Predictions of a model fitted to DFT for materials that may not exist

When amorphous Sb15As10Se75 is calculated with an ML model of a learned potential, the density is 4.64 g/cm³.
When melt-quenched amorphous Ge-S-Te-Sb (34 at.% S, 20 at.% Te and 7 at.% Sb, balance Ge) is calculated with an ML model of a learned potential, the density is 4.33 g/cm³.
When amorphous As28Ge18Se45Si9 is calculated with an ML model of a learned potential, the density is 4.09 g/cm³.
We ran an ML model of a learned potential on melt-quenched amorphous Se-Ge-Si (24 at.% Ge and 19 at.% Si, balance Se) and found that its density is 3.84 g/cm³.
We ran an ML model of a learned potential on melt-quenched amorphous silicon aluminum lanthanum oxide (Al/(Si+Al+La) = 0.32, La/(Si+Al+La) = 0.06) and found that its density is 2.61 g/cm³.
We ran an ML model of a learned potential on melt-quenched amorphous Ge-Se-Te (34 at.% Se and 31 at.% Te, balance Ge) and found that its density is 4.73 g/cm³.
We ran an ML model of a learned potential on melt-quenched amorphous Te-S-Si-As (22 at.% S, 19 at.% Si and 10 at.% As, balance Te) and found that its density is 4.02 g/cm³.
We ran an ML model of a learned potential on amorphous La44Mg33Si23 oxide and found that its density is 4.72 g/cm³.
We ran an ML model of a learned potential on amorphous Si88Sr12 oxynitride with 19% N and found that its density is 2.70 g/cm³.
When amorphous Ge27Si5Se68 is calculated with an ML model of a learned potential, the density is 3.76 g/cm³.
We ran an ML model of a learned potential on amorphous Ge30Sb27Se36Te7 and found that its density is 5.16 g/cm³.
We ran an ML model of a learned potential on melt-quenched amorphous aluminum magnesium titanium silicon oxide (Mg/(Al+Mg+Ti+Si) = 0.28, Ti/(Al+Mg+Ti+Si) = 0.22, Si/(Al+Mg+Ti+Si) = 0.13) and found that its density is 3.11 g/cm³.
We ran an ML model of a learned potential on melt-quenched amorphous Si-Te-Ge-S-Ga (30 at.% Te, 19 at.% Ge, 15 at.% S and 6 at.% Ga, balance Si) and found that its density is 4.05 g/cm³.
We ran an ML model of a learned potential on melt-quenched amorphous As-Sb (16 at.% Sb, balance As) and found that its density is 4.98 g/cm³.
When amorphous As15Ga9Ge9Se49S18 is calculated with an ML model of a learned potential, the density is 3.91 g/cm³.
When amorphous As53Mg47 oxide is calculated with an ML model of a learned potential, the density is 3.51 g/cm³.
We ran an ML model of a learned potential on melt-quenched amorphous Se-Ga-S-Si-Sb (19 at.% Ga, 16 at.% S, 12 at.% Si and 8 at.% Sb, balance Se) and found that its density is 3.95 g/cm³.
We ran an ML model of a learned potential on amorphous La71Si29 oxide and found that its density is 5.35 g/cm³.
We ran an ML model of a learned potential on melt-quenched amorphous SiSrON (33.4 at.% Si, 3.7 at.% Sr, 47.8 at.% O and 15.1 at.% N) and found that its density is 2.70 g/cm³.
We ran an ML model of a learned potential on melt-quenched amorphous Se-Ge-Si-Sb (22 at.% Ge, 13 at.% Si and 12 at.% Sb, balance Se) and found that its density is 4.25 g/cm³.
When melt-quenched amorphous Se-Si-Sb (13 at.% Si and 7 at.% Sb, balance Se) is calculated with an ML model of a learned potential, the density is 3.92 g/cm³.
We ran an ML model of a learned potential on amorphous As56Al44 oxynitride with 34% N and found that its density is 3.76 g/cm³.
When melt-quenched amorphous lanthanum aluminum silicon oxide (Al/(La+Al+Si) = 0.27, Si/(La+Al+Si) = 0.23) is calculated with an ML model of a learned potential, the density is 4.72 g/cm³.
When melt-quenched amorphous Se-Sb-Ge (38 at.% Sb and 18 at.% Ge, balance Se) is calculated with an ML model of a learned potential, the density is 5.20 g/cm³.